Values estimated by a neural network for materials that may not exist.

Crystal	Method	Remark	low-frequency dielectric constant
silicon niobium lanthanum aluminum oxide glass (Nb/(Si+Nb+La+Al) = 0.18, La/(Si+Nb+La+Al) = 0.14, Al/(Si+Nb+La+Al) = 0.09)	ML-r2SCAN	a learned potential made the glass	8.3
ZrSiHfON glass (18.3 at.% Zr, 10.4 at.% Si, 5.9 at.% Hf, 58.3 at.% O and 7.2 at.% N)	ML-r2SCAN	a learned potential made the glass	16.5
aluminum zirconium hafnium oxide glass (Zr/(Al+Zr+Hf) = 0.23, Hf/(Al+Zr+Hf) = 0.1)	ML-r2SCAN	a learned potential made the glass	13.1
amorphous P66Hf24La10 oxide	ML-r2SCAN	a learned potential made the glass	7.6
amorphous Bi70Mg30 oxynitride with 64% N	ML-r2SCAN	a learned potential made the glass	23.6
SiScON glass (23.5 at.% Si, 15.6 at.% Sc, 42 at.% O and 18.9 at.% N)	ML-r2SCAN	a learned potential made the glass	10.9
yttrium hafnium oxide glass (Hf/(Y+Hf) = 0.12)	ML-r2SCAN	a learned potential made the glass	18.7
tantalum tellurium hafnium aluminum oxide glass (Te/(Ta+Te+Hf+Al) = 0.21, Hf/(Ta+Te+Hf+Al) = 0.15, Al/(Ta+Te+Hf+Al) = 0.05)	ML-r2SCAN	a learned potential made the glass	17.7
tin silicon barium oxide glass (Si/(Sn+Si+Ba) = 0.42, Ba/(Sn+Si+Ba) = 0.08)	ML-r2SCAN	a learned potential made the glass	9.3
aluminum boron titanium oxide glass (B/(Al+B+Ti) = 0.24, Ti/(Al+B+Ti) = 0.21)	ML-r2SCAN	a learned potential made the glass	9.7
hafnium silicon aluminum oxide glass (Si/(Hf+Si+Al) = 0.36, Al/(Hf+Si+Al) = 0.14)	ML-r2SCAN	a learned potential made the glass	10.5
amorphous Si59Ni28Ge13 oxide	ML-r2SCAN	a learned potential made the glass	5.33
Ge–Sb–Se glass (13 at.% Ge, 27 at.% Sb and 60 at.% Se)	ML-r2SCAN	a learned potential made the glass	18.3
SiSrBON glass (27.1 at.% Si, 11.2 at.% Sr, 4.7 at.% B, 25.6 at.% O and 31.3 at.% N)	ML-r2SCAN	a learned potential made the glass	9.0
tantalum titanium silicon oxide glass (Ti/(Ta+Ti+Si) = 0.14, Si/(Ta+Ti+Si) = 0.06)	ML-r2SCAN	a learned potential made the glass	18.5
amorphous Hf66P19Zr15 oxide	ML-r2SCAN	a learned potential made the glass	15.3
amorphous Te47Hf36Si17 oxide	ML-r2SCAN	a learned potential made the glass	14.0
amorphous In72Ga11Zn9Ge8 oxide	ML-r2SCAN	a learned potential made the glass	15.0
Ge–Si–Te–Se glass (26 at.% Ge, 8 at.% Si, 37 at.% Te and 29 at.% Se)	ML-r2SCAN	a learned potential made the glass	14.8
glassy Co–Ga–Ge (79 at.% Co, 6 at.% Ga and 15 at.% Ge)	ML-r2SCAN	a learned potential made the glass	14.8
Ge–As–Se glass (7 at.% Ge, 12 at.% As and 81 at.% Se)	ML-r2SCAN	a learned potential made the glass	8.9
amorphous Zr77Mg23 oxide	ML-r2SCAN	a learned potential made the glass	21.7
ZrBiLaON glass (22.9 at.% Zr, 11.3 at.% Bi, 3.4 at.% La, 51.8 at.% O and 10.6 at.% N)	ML-r2SCAN	a learned potential made the glass	26.8
hafnium lanthanum niobium titanium oxide glass (La/(Hf+La+Nb+Ti) = 0.14, Nb/(Hf+La+Nb+Ti) = 0.11, Ti/(Hf+La+Nb+Ti) = 0.04)	ML-r2SCAN	a learned potential made the glass	20.8
In–Ga–Te glass (44 at.% In, 13 at.% Ga and 43 at.% Te)	ML-r2SCAN	a learned potential made the glass	26.6
tin tellurium tungsten titanium oxide glass (Te/(Sn+Te+W+Ti) = 0.36, W/(Sn+Te+W+Ti) = 0.14, Ti/(Sn+Te+W+Ti) = 0.13)	ML-r2SCAN	a learned potential made the glass	17.0
amorphous La51Al31P18 oxide	ML-r2SCAN	a learned potential made the glass	15.6
glassy Sn–Ge–Sb (73 at.% Sn, 4 at.% Ge and 23 at.% Sb)	ML-r2SCAN	a learned potential made the glass	28.4
lanthanum tantalum barium oxide glass (Ta/(La+Ta+Ba) = 0.37, Ba/(La+Ta+Ba) = 0.09)	ML-r2SCAN	a learned potential made the glass	20.8
amorphous Nb59Si16Zr15Y10 oxynitride with 28% N	ML-r2SCAN	a learned potential made the glass	23.0
amorphous Te70Nb30 oxide	ML-r2SCAN	a learned potential made the glass	26.2
aluminum tantalum zirconium oxide glass (Ta/(Al+Ta+Zr) = 0.28, Zr/(Al+Ta+Zr) = 0.27)	ML-r2SCAN	a learned potential made the glass	15.3